AuAgSn2S4 (I4/mmm) | ML-DD-r²SCANH with spin-orbit coupling | predicted band gap 0.2 eV
CaMgSbBr (R-3m) | ML-HSE06 | predicted band gap 2.1 eV
Na6ZnF12 (R-3) | ML-HSE06 | predicted band gap 1.5 eV
Ta3Te4Se2 (P3m1) | ML-HSE06 | predicted band gap 0.0 eV
Cs2SrPbF6 (Fm-3m) | ML-HSE06 | predicted band gap 6.1 eV
Si13H9ClF5N (Pc) | ML-HSE06 | predicted band gap 2.6 eV
LiMnInF6 (P42nm) | ML-HSE06+D3 | predicted band gap 4.2 eV
Ca3BSb3 (P63/m) | ML-HSE06 | predicted band gap 1.1 eV
CaAl2C2 (P-3m1) | ML-evGW0 | predicted band gap 2.0 eV
SrZn2OsO6 (C2) | ML-PBE0 | predicted band gap 2.4 eV
Li2Ni(CO3)2 (P21/c) | ML-DD-r²SCANH | predicted band gap 7.2 eV
Zn16H15ClZr4O2 (P-1) | ML-HSE06 | predicted band gap 0.0 eV
Sr4GaNbO8 (P21/c) | ML-HSE06 | predicted band gap 4.7 eV
Sc4Co3Au4Se15 (P63mc) | ML-HSE06 | predicted band gap 0.0 eV
PtSnSe (Pbca) | ML-HSE06 with spin-orbit coupling | predicted band gap 0.6 eV
ordered Mg0.5Cd0.5BeTe2 (I-4) | ML-G0W0 with spin-orbit coupling | predicted band gap 3.1 eV
Cs2Ca(O2)2 (I-42d) | ML-HSE06 | predicted band gap 4.4 eV
LiAgPbO2 (P-3m1) | ML-HSE06 | predicted band gap 2.2 eV
LaY7Ga8O24 (P-1) | ML-DD-r²SCANH | predicted band gap 6.8 eV
La3CoTe (Pnma) | ML-HSE06 | predicted band gap 0.0 eV
Ca2BiOsICl4 (I41/amd) | ML-DD-RSH-CAM with spin-orbit coupling | predicted band gap 1.9 eV
Ca8In2GeP6 (I-4m2) | ML-G0W0 with spin-orbit coupling | predicted band gap 1.2 eV
C18H20N4NiO6 (P-1) | ML-HSE06 | predicted band gap 3.7 eV
CaGe(BO3)2 (P21/c) | ML-DD-r²SCANH with spin-orbit coupling | predicted band gap 8.4 eV
LiNaCeCl6 (P-31c) | ML-HSE06 | predicted band gap 3.1 eV
LiNb5O13 (Pbcm) | ML-HSE06 | predicted band gap 3.9 eV
Cs2In2GaAgTe6 (P21) | ML-HSE06 | predicted band gap 1.9 eV
C6H13NO3 (P-1) | ML-HSE06 | predicted band gap 6.8 eV
Cs4K2Te6Pb3 (I-4m2) | ML-HSE06 | predicted band gap 1.4 eV
ordered Si0.5Ge0.5S2 (C2/m) | ML-HSE06 | predicted band gap 1.7 eV
GdGe26Se26Bi (R3m) | ML-HSE06 | predicted band gap 1.0 eV
Sn5Ge2Mo3Se19 (P1) | ML-HSE06 | predicted band gap 1.0 eV